The numbers that follow are not calculations or measurements: all are machine-learned estimates of what the specified method would give. Some random noise has been added.

The table lists the surrogate HSE06 neutral-interstitial binding energy for the complex formed when interstitial vanadium joins a vacancy whose nearest neighbours include one Zn in germanium as about 3.2 eV.
Within the surrogate HSE06 approximation, the defect binding energy (pair and separate parts all uncharged, positive means bound) for the nearest-neighbour pair of Li substituting for Si and one Cr atom in an interstitial position in SiGe (F-43m) takes the value about 2.4 eV.
The predicted total complex binding energy (summed formation energies of the neutral constituents minus that of the neutral cluster) for a vacant site bordered by two Sb and two C in substitutional positions in Ge (Fd-3m), using surrogate HSE06, is 3.5 eV.
For SiGe with a single P atom replacing Ge sitting right next to Nb at a site normally held by Ge, the neutral-pair binding energy (positive when the pair is more stable than its separate neutral parts) at the surrogate HSE06 level of theory is 0.8 eV.
Result for substitutional Fe on the Ge site next to the Hf_i defect in Ge (Fd-3m), surrogate HSE06 level, defect binding energy (pair and separate parts all uncharged, positive means bound): 2.40 eV.
The surrogate HSE06 value of the cumulative binding energy for a vacancy whose nearest neighbours include one Si and one C in germanium (remark: all defects neutral) is -0.2 eV.
For a complex of the C interstitial and a single N interstitial at nearest-neighbour separation in Si (remark: all defects neutral), surrogate HSE06 gives the defect-pair binding energy as 2.74 eV.
Applied to the nearest-neighbour configuration of substitutional F on the Ge site and substitutional Hf on the Si site in SiGe, ordered as zinc blende (the real alloy is random), surrogate HSE06 gives the binding energy (neutral pair relative to its separate neutral parts, positive if bound) as about 2.80 eV.
For a system consisting of the first-neighbour pair formed by Cu occupying one Si site and the In_Si substitutional defect in silicon, the surrogate HSE06 binding energy (neutral pair relative to its separate neutral parts, positive if bound) is about 0.9 eV.
The predicted defect-defect binding energy for substitutional Hf on the Ge site and Y on the Ge sublattice side by side in SiGe, ordered as zinc blende (the real alloy is random) (remark: all defects neutral), using surrogate HSE06, is 1.8 eV.
Surrogate HSE06 predicts the defect-pair binding energy for Si (Fd-3m) with one vanadium atom in an interstitial position sitting right next to the Be-on-Si substitution (remark: all defects neutral) to be 2.51 eV.
Estimated binding energy (drop in energy from two distant neutral defects to one neutral pair) for an extra Na atom between lattice sites as a nearest neighbour of the Fe-on-Ge substitution in Ge (surrogate HSE06): 1.18 eV.
